Estimated by a model fitted to DFT

* bixbyite indium(III) oxide (No. 206), Va_O–W_In center: ML-estimated hybrid DFT (HSE06) E_bind for (W_In–Va_O)•• from W_In••• + Va_O• + 2 e⁻ (positive if bound) 0.15 eV
* bixbyite scandia, interstitial vanadium adjacent to Na incorporated on the Sc sublattice: ML-estimated hybrid DFT (HSE06) E_bind for (Na_Sc–vanadium_i)′ from Na_Sc′′ + vanadium_i• (positive if bound) 0.96 eV
* polar orthorhombic hafnia (No. 29), interstitial As (As_i) diffusion, 1+ charge state: estimated DFT (r2SCAN) migration barrier 1.41 eV
* C (carbon) (No. 227), Va_C–Ag_C center: ML-hybrid DFT (HSE06) (remark: shallow levels aren't counted) (0/-) charge transition level below the CBM 3.61 eV
* zinc blende gallium arsenide, Ni_i–Va_Ga center: surrogate hybrid DFT (HSE06) E_bind for (Va_Ga–Ni_i)• from Va_Ga× + Ni_i• (positive if bound) 1.34 eV
* zinc blende ZnSe (No. 216), interstitial Sb (Sb_i) diffusion, 3+ charge state: ML-predicted DFT (r2SCAN) migration barrier 1.13 eV
* α-Al2O3 (R-3c), Mn on Al's site next to interstitial Ni: ML-predicted hybrid DFT (HSE06) (remark: shallow levels aren't counted) (2+/+) charge transition level above the VBM 2.37 eV
* wurtzite AlN (P63mc), Sr on Al's site next to Zr on Al's site: surrogate hybrid DFT (HSE06) (remark: shallow levels aren't counted) (+/0) charge transition level above the VBM 0.81 eV
* cubic cadmium telluride, Ga_Cd–F_Te center: ML-predicted hybrid DFT (HSE06) (remark: shallow levels aren't counted) (2+/0) charge transition level below the CBM 0.44 eV
* silicon-I, Pt_Si–Ge_Si center: surrogate hybrid DFT (HSE06) E_bind for (Ge_Si–Pt_Si)× from Ge_Si× + Pt_Si× (positive if bound) 0.1 eV
* InGaZnO4 (P2/m), Hf on Zn's site next to a vacancy of Ga, an ordered alloy: estimated hybrid DFT (HSE06) (remark: shallow levels aren't counted) (0/-) charge transition level above the VBM 1.16 eV
* diamond-cubic Ge (Fd-3m), Zn on Ge's site next to a vacancy of Ge: ML-hybrid DFT (HSE06) E_bind for neutral defects (positive if bound) 1.34 eV